Learned estimates of DFT results for real and hypothetical materials (not calculations):

With ML-DFT-r2SCAN, we obtain for AuCaBa [No. 14] a bulk modulus B of 23.0 GPa. With ML-DFT-r2SCAN, we obtain for Pt2NiMg4 [No. 65] an intrinsic resistivity at 300 K of 9.1 μΩ cm. Calculations on the (201) surface of Mn2Pd5Sn [Pbam] with ML-DFT-r2SCAN yield a workfunction of 4.62 eV. With an ML model of the study of a defect (r²SCAN, against HSE06's band edges), we obtain for a Ru interstitial defect in SrAsAlHfO6 [No. 146] (remark: further charges may be stable) a defect formation energy for a midgap Fermi level, minimized over the allowed atomic chemical potentials of 5.22 eV.